Machine-learning estimates, not calculations

formula  case  functional  binding energy of the complex for F_{O}[+] + N_{i}[-] ⇌ (F_{O}-N_{i})[0] (positive if bound) [eV]
cassiterite (SnO2)  F_{O}-N_{i}  ML-estimated HSE06  1.07